Estimated by a model fitted to DFT

| Crystal | Space group | Case | Theory | Migration barrier [eV] |
|---|---|---|---|---|
| orthorhombic yttrium(III) fluoride | - | migration of the S_F–Va_F pair, charge state +2 | surrogate r²SCAN | 1.18 |
| rhombohedral lanthanum aluminum oxide | - | Be interstitial migration, charge state +2 | ML-estimated HSE06 | 1.44 |
| 3C-carborundum | - | migration of the Fe_C–Va_C pair, charge state +1 | estimated HSE06 | 5.71 |
| α-quartz germanium oxide | - | Sr interstitial migration, charge state +2 | surrogate r²SCAN | 0.43 |
| wurtzite beryllium monoxide | - | migration of the Ga_O–Va_O pair, charge state +1 | ML-predicted r²SCAN | 3.88 |
| BN | P63/mmc | I migration by the interstitial mechanism, hexagonal, charge +1 | ML-HSE06 | 0.25 |
| wurtzite aluminium nitride | - | migration of the Br_N–Va_N pair, charge state +3 | ML-predicted r²SCAN | 4.61 |
| La2O3 | P-3m1 | vanadium migration by the interstitial mechanism, hexagonal, charge 0 | ML-estimated r²SCAN | 1.21 |
| tetragonal zirconium oxide | - | Cd interstitial migration, charge state +2 | estimated r²SCAN | 1.76 |
| zincblende cadmium(II) telluride | - | Be interstitial migration, charge state +2 | ML-HSE06 | 0.71 |
| monoclinic hafnium dioxide | - | W interstitial migration, charge state +6 | surrogate r²SCAN | 2.54 |
| diamond-cubic elemental silicon | - | Nb interstitial migration, charge state -1 | ML-HSE06 | 1.91 |
| tetragonal strontium titanium oxide | - | Ga interstitial migration, charge state +1 | estimated r²SCAN | 1.11 |
| Sc2O3 | Ia-3 | N migration by the interstitial mechanism, bixbyite, charge +1 | estimated r²SCAN | 1.75 |
| CaF2 | Fm-3m | As migration by the vacancy mechanism, fluorite-type, on F's site, paired with a vacancy of F, charge -1 | ML-predicted HSE06 | 2.44 |
| ordered ferroelectric hafnium zirconate | - | Fe interstitial migration, charge state +3 | surrogate HSE06 | 2.56 |
| zincblende gallium monophosphide | - | Ge interstitial migration, charge state +2 | surrogate r²SCAN | 1.27 |
| ZnTe | F-43m | Mn migration by the vacancy mechanism, zinc-blende, on Zn's site, paired with a vacancy of Zn, charge +1 | surrogate HSE06 | 1.61 |
| ordered crystalline indium gallium zinc oxide | - | Co interstitial migration, charge state +1 | surrogate r²SCAN | 0.52 |
| wurtzite zinc monoxide | - | migration of the Sr_Zn–Va_Zn pair, charge state -2 | estimated r²SCAN | 1.48 |
| zincblende indium monophosphide | - | K interstitial migration, charge state +1 | surrogate r²SCAN | 1.17 |
| corundum aluminium oxide | - | migration of the W_Al–Va_Al pair, charge state 0 | ML-predicted HSE06 | 2.97 |
| zincblende zinc(II) sulfide | - | Ta interstitial migration, charge state +1 | surrogate HSE06 | 1.16 |
| diamond-cubic germanium | - | Cr interstitial migration, charge state +2 | ML-predicted r²SCAN | 0.65 |
| ordered zincblende InGaAs2 | - | Mo interstitial migration, charge state 0 | surrogate r²SCAN | 0.74 |
| rhombohedral yttrium oxide fluoride | - | Sn interstitial migration, charge state +2 | ML-estimated r²SCAN | 1.82 |
| Si3N4 | P63/m | Mn migration by the interstitial mechanism, β-phase, charge +1 | estimated r²SCAN | 0.24 |
| fcc platinum | - | migration of the Cd_Pt–Va_Pt pair | ML-predicted r²SCAN | 1.54 |
| fluorite-type cobalt disilicide | - | migration of the In_Si–Va_Si pair | estimated r²SCAN | 2.27 |
| zincblende aluminium arsenide | - | Ru interstitial migration, charge state +2 | ML-estimated HSE06 | 1.57 |
| bixbyite yttrium(III) oxide | - | migration of the Zn_Y–Va_Y pair, charge state -3 | surrogate r²SCAN | 2.39 |
| zircon-type ZrSiO4 | - | Bi interstitial migration, charge state +3 | ML-r²SCAN | 1.13 |